Estimated by a model fitted to DFT

compound  space group  system  functional  remark  result
corundum Al₂O₃  R3̄c, No. 167  diffusion of aluminum-site manganese via aluminum vacancies, 2- charge state  surrogate HSE06  -  migration barrier 2.67 eV
InGaZnO4  P2/m  Be on Zn's site next to Li on In's site, an ordered alloy  ML-HSE06  -  Eb for neutral defects (positive = bound) 0.25 eV
ZnTe  F-43m  As migration by the interstitial mechanism, zinc-blende, charge -1  estimated r²SCAN  -  migration barrier 0.58 eV
hafnon (HfSiO₄)  -  iodine-fluorine pair (IO–FO)  ML-estimated HSE06  -  Eb for F_O⁺¹ + I_O⁺¹ ⇌ (F_O-I_O)⁺² (positive = bound) 0.07 eV
wurtzite GaN  -  hydrogen-yttrium pair (Hᵢ–Y_Ga)  ML-HSE06  -  Eb for EF at midgap (positive = bound) 0.54 eV
α-quartz SiO2  P3221  Ba on Si's site next to a vacancy of Si  surrogate HSE06  -  Eb for neutral defects (positive = bound) 4.95 eV
C54 TiSi₂  Fddd, No. 70  diffusion of silicon-site manganese via silicon vacancies  surrogate r²SCAN  -  migration barrier 1.19 eV
monoclinic ZrO₂  -  germanium-barium pair (GeZr–BaZr)  estimated HSE06  shallow levels aren't counted  trap level Et − Ev (-2/-4) 4.3 eV